Surrogate-model predictions

{"formula": "HfB2(10-11)/ZrRu(100) stack", "xc": "ML-r²SCAN+rVV10", "work of separation [J/m²]": 4.6}
{"formula": "Pnma Ni3B(010) on Fm-3m Pd(111)", "xc": "ML-r²SCAN+rVV10", "work of separation [J/m²]": 4.2}
{"formula": "Ru(0001) on BaF2(111) (fluorite structure)", "xc": "ML-r²SCAN+rVV10", "remark": "this method failed a lab check: a work of adhesion's change between two substrates", "work of separation [J/m²]": 0.6}
{"formula": "AlAs(110)/BaZrN2(001) stack", "xc": "ML-r²SCAN+rVV10", "work of separation [J/m²]": 0.7}
{"formula": "Cr3C2(001)/SrNbO3(100) stack", "xc": "ML-r²SCAN+rVV10", "work of separation [J/m²]": 2.9}
{"formula": "Ce(001)/Ti-terminated Ti2GaC(0001) (211 MAX type)", "xc": "ML-r²SCAN+rVV10", "remark": "this method has passed no lab check, and failed one on pairs that react", "work of separation [J/m²]": 3}
{"formula": "LuN(100)/YOF(0001) stack", "xc": "ML-r²SCAN+rVV10", "work of separation [J/m²]": 0.9}
{"formula": "FePt(101)/CaGeN2(100) stack", "xc": "ML-r²SCAN+rVV10", "remark": "this method failed a lab check: work of separation", "work of separation [J/m²]": 3}
{"formula": "PtCoO2(0001)/CaI2(0001) stack", "xc": "ML-r²SCAN+rVV10", "remark": "this method failed a lab check: work of separation", "work of separation [J/m²]": 1.2}
{"formula": "Co2Si(101)/Rb2HgO2(101) stack", "xc": "ML-r²SCAN+rVV10", "remark": "this method failed a lab check: work of separation", "work of separation [J/m²]": 0.5}
{"formula": "PtSi(101)/NbP(001) stack", "xc": "ML-r²SCAN+rVV10", "work of separation [J/m²]": 3.9}
{"formula": "Hf2Si(101)/HoRh(111) stack", "xc": "ML-r²SCAN+rVV10", "work of separation [J/m²]": 3.9}